Values estimated by a neural network:

When orthorhombic IrHf3 (Cmcm) is calculated with ML-DFT-r2SCAN, the mean atomic volume is 20 Å³/atom.